Surrogate-model predictions for known or invented materials

We ran ML-r2SCAN on a Hf7Co8Si7Ir8Pb2(111) slab [Fm-3m] and found that its surface energy is 1.9 J/m2. We ran ML-r2SCAN on a MgHf2ZrN4(10-11) slab [P-6m2] and found that its surface energy is 2.1 J/m2.